crystal, theory, remark, Young modulus [GPa]
amorphous (Al2O3)0.72(Ta2O5)0.2(P2O5)0.08, ML-r²SCAN+rVV10, a learned potential made the glass, 128
amorphous Co83Hf7Fe6Zr4, ML-r²SCAN, a learned potential made the glass; the modulus is about 15% above a fully relaxed glass's, 151
amorphous (HfO2)0.592(Ta2O5)0.246(Al2O3)0.162, ML-r²SCAN+rVV10, a learned potential made the glass, 127
amorphous (Ta2O5)0.204(BaO)0.355(HfO2)0.329(Al2O3)0.112, ML-r²SCAN+rVV10, a learned potential made the glass, 80
amorphous Si81B13Ca6 oxynitride with 45% N, ML-r²SCAN+rVV10, a learned potential made the glass, 127
amorphous (Al2O3)0.274(TiO2)0.497(ZrO2)0.229, ML-r²SCAN+rVV10, a learned potential made the glass, 140
amorphous N64Al36 oxynitride with 33% N, ML-r²SCAN+rVV10, a learned potential made the glass, 72
amorphous Ta68Zn18Ga14 oxide, ML-r²SCAN+rVV10, a learned potential made the glass, 92
amorphous W72Mo28, ML-r²SCAN, a learned potential made the glass; the modulus is about 15% above a fully relaxed glass's, 216
amorphous Si0.77Zr0.19B0.04O1.3N0.46, ML-r²SCAN+rVV10, a learned potential made the glass, 103
amorphous Sb55Zn41Hf4 oxide, ML-r²SCAN+rVV10, a learned potential made the glass, 98
amorphous La60Zr25Sc15 oxide, ML-r²SCAN+rVV10, a learned potential made the glass, 97
amorphous Pb14Se86 (at.%), ML-r²SCAN+rVV10, a learned potential made the glass, 15
amorphous Zn0.59Bi0.41O0.27N0.62, ML-r²SCAN+rVV10, a learned potential made the glass, 57
amorphous (SiO2)0.543(Al2O3)0.235(TiO2)0.222, ML-r²SCAN+rVV10, a learned potential made the glass, 89
amorphous Ge10Sb46Se21S23 (at.%), ML-r²SCAN+rVV10, a learned potential made the glass, 24